Surrogate-model predictions

- I4/mcm CuAl2(101) on P63/mmc RhTe(10-10): ML-predicted r²SCAN+rVV10 ideal work of separation (W_sep) 1.8 J/m2
- I4/mcm TlInTe2(110)/I-42d CdSiAs2(110) interface: ML-predicted r²SCAN+rVV10 ideal work of separation (W_sep) 0.9 J/m2
- P6_3/mmc Ti2AlC(0001)/I4/mcm Co2B(101) interface: ML-predicted r²SCAN+rVV10 ideal work of separation (W_sep) 5.1 J/m2
- Pm-3m SrTl(100)/Fm-3m LaSe(100) interface: ML-predicted r²SCAN+rVV10 ideal work of separation (W_sep) 1 J/m2
- P4/mmm TiAl(001)/P4/mmm K2PtCl4(001) interface: ML-predicted r²SCAN+rVV10 (remark: this method failed a lab check: work of separation) ideal work of separation (W_sep) 0.2 J/m2
- Pnma PtSi(101)/Immm Ti3B4(001) interface: ML-predicted r²SCAN+rVV10 ideal work of separation (W_sep) 3.6 J/m2
- Pm-3n V3Si(111) on Fm-3m ThO2(111): ML-predicted r²SCAN+rVV10 (remark: this method failed a lab check: work of separation) ideal work of separation (W_sep) 2.3 J/m2
- R-3m PtCoO2(11-20)/Pm-3m ZrRh3(110) interface: ML-predicted r²SCAN+rVV10 ideal work of separation (W_sep) 3.2 J/m2